Learned estimates of DFT results.

Within ML-r2SCAN+rVV10 with HSE06 band edges, Hf(0001) on ZrSiO4(100) (zircon structure) is found to have a Schottky barrier to the conduction band of 1.55 eV.

Within ML-r2SCAN+rVV10 with HSE06 band edges, Ni(111) deposited on Zr-terminated CaZrO3(010) (orthorhombic perovskite structure) is found to have a Schottky barrier to the conduction band of 2.45 eV.

Pd(111) deposited on YVO4(110) (zircon structure) was studied in ML-r2SCAN+rVV10 with HSE06 band edges, where its Schottky barrier to the conduction band equals 0.76 eV.

Within ML-r2SCAN+rVV10 with HSE06 band edges, Zn(0001) deposited on BaWO4(001) (scheelite structure) is found to have a Schottky barrier to the conduction band of 2.00 eV.

Within ML-r2SCAN+rVV10 with HSE06 band edges, Sn(100) on AlF3(11−20) (rhombohedral trifluoride structure) is found to have a Schottky barrier to the conduction band of 1.35 eV.

TiN(001) deposited on Zr-terminated CaZrO3(010) (orthorhombic perovskite structure) was studied in ML-r2SCAN+rVV10 with HSE06 band edges, where its Schottky barrier to the conduction band equals 1.41 eV.

Within ML-r2SCAN+rVV10 with HSE06 band edges, Bi(0001) deposited on SrO(110) (rock salt structure) is found to have a Schottky barrier to the conduction band of 1.74 eV.

Within ML-r2SCAN+rVV10 with HSE06 band edges, W(110) deposited on MgF2(101) (rutile structure) is found to have a Schottky barrier to the conduction band of 3.10 eV.